ML-r2SCAN+rVV10 gives a-SiZnAlOx (Si:Zn:Al = 73:15:12) (remark: a learned potential made the glass) a density of 2.59 g/cm³.

ML-r2SCAN+rVV10 with HSE06 band edges predicts that rock salt-structured LiCl (110) with a Cr (110) overlayer has an electron barrier of 2.83 eV.

ML-r²SCAN gives the Re3Fe2As3 (21-30) surface (P6_3/mcm) a surface energy of 0.94 J/m².

ML-r2SCAN+rVV10 gives Na3Bi2InS6 (Cm) an energy of formation of -0.95 eV per atom.